Machine-learning estimates, not calculations

ML-HSE06 predicts that a nearest-neighbor pair of Te in place of one C atom and a S atom occupying a C site in diamond (remark: shallow levels aren't counted) has a ε(0/-1) − E_V of 4.43 eV.
ML-predicted HSE06 predicts that Pd on C's site next to interstitial N in 4H-SiC has a complex binding energy, Pd_C(+1) + N_i(0) → Pd_C–N_i(+1) of 1.64 eV.
ML-estimated HSE06 gives substitutional Ti on the Mg sublattice next to a K_i interstitial in rock-salt MgO a binding energy evaluated at mid-gap of -0.3 eV.
ML-predicted HSE06 predicts that interstitial N next to interstitial O in diamond-cubic Ge has a binding energy (positive if they attract) (between neutral defects) of 1.01 eV.
ML-HSE06 predicts that the nearest-neighbour pair of Ni substituting for Ge and B on the Si sublattice in SiGe, ordered as zinc blende (the real alloy is random) has a binding energy for E_F pinned at mid-gap of 0.04 eV.
ML-HSE06 gives a nearest-neighbor pair of a missing Ti atom and a Ta_Sr substitution in tetragonal SrTiO3 a binding energy (positive if they attract) (Ta_Sr(+3) + v_Ti(0) → Ta_Sr–v_Ti(+3)) of 0.33 eV.
ML-predicted HSE06 predicts that the complex formed by vanadium at an interstitial site and a Re-for-W substitution in 2H-tungsten diselenide has a pairing energy (positive means attraction) for Re_{W}^+ + vanadium_{i}^+ ⇌ (Re_{W}–vanadium_{i})^2+ of 0 eV.
estimated r2SCAN predicts that Ar interstitial with charge 0 in InGaZnO4 (ordered crystalline) has a migration barrier of 1.02 eV.
surrogate HSE06 gives I on S's site next to Ti on W's site in 2H-WS2 (space group P63/mmc) a complex binding energy for total charge 0 of 0.82 eV.
ML-HSE06 gives the Fe_Hf-N_O pair in hafnon, HfSiO4 a pair binding energy (Fe_Hf(-2) + N_O(-1) → Fe_Hf–N_O(-3)) of -0.82 eV.
estimated HSE06 gives the C_Si-Nb_Si complex in Si2N2O (space group Cmc21) a binding energy of the pair in charge state -2 of 0.83 eV.
ML-HSE06 predicts that a nearest-neighbor pair of the Sn vacancy and substitutional Si on the Sn sublattice in rutile SnO2 has a complex binding energy, Si_Sn(+1) + v_Sn(0) → Si_Sn–v_Sn(+1) of 1.54 eV.
estimated HSE06 predicts that the nearest-neighbour configuration of an interstitial Mn atom and Mn at an interstitial site in silicon has a binding energy (positive if they attract) (between neutral defects) of 1.13 eV.
surrogate HSE06 predicts that the nearest-neighbour configuration of Na at a site normally held by In and Si occupying one In site in zinc-blende InP (space group F-43m) has a binding energy associated with Na_In(-2) + Si_In(+1) → Na_In–Si_In(-1) of 0.72 eV.
surrogate HSE06 predicts that the Co_i defect immediately neighbouring substitutional Si on the Al site in B3 AlAs has a binding energy in the neutral charge state of 0.3 eV.
estimated HSE06 gives substitutional B on the Si sublattice paired with Li at a Si site in α-quartz SiO2 (space group P3221) a binding energy at E_F = mid-gap of 0.01 eV.
ML-predicted HSE06 gives substitutional Mg on the La site directly beside an interstitial Fe atom in A-La2O3 (remark: shallow levels aren't counted) a (0/-1) level measured from the valence band maximum of 3.69 eV.
ML-HSE06 gives Mg at a site normally held by Zr paired with the Be_i defect at nearest-neighbour distance in monoclinic ZrO2 (remark: shallow levels aren't counted) a +2/0 level relative to the VBM of 0.81 eV.
ML-predicted HSE06 gives Be on La's site next to P on O's site in rhombohedral LaAlO3 (space group R-3c) a binding energy with the Fermi level at the valence band's top of 2.1 eV.
ML-predicted HSE06 predicts that F on O's site next to Mo on Al's site in α-Al2O3 (space group R-3c) has an association energy for F_O(-1) + Mo_Al(-1) → F_O–Mo_Al(-2) of 2.2 eV.
surrogate HSE06 predicts that the La_Ga-Re_Ga complex in wurtzite GaN (space group P63mc) has a binding energy of the -1 complex of 0.29 eV.
estimated HSE06 predicts that an interstitial Ga atom with C substituting for Ga as its nearest neighbour in β-Ga2O3 (space group C2/m) has a binding energy (positive if they attract) (C_Ga(+1) + Ga_i(+1) + 2 e⁻ → C_Ga–Ga_i(0)) of 3.3 eV.
ML-estimated HSE06 gives the nearest-neighbour configuration of F occupying one O site and interstitial N in wurtzite ZnO (space group P63mc) a fixed-charge binding energy for F_O(+1) + N_i(+1) → F_O–N_i(+2) of -0.52 eV.
ML-HSE06 gives Y on the Zr sublattice with N on the O sublattice as its nearest neighbour in Hf0.5Zr0.5O2 in hafnia's polar orthorhombic form, with Hf and Zr in alternate (001) planes a neutral binding energy of 1.52 eV.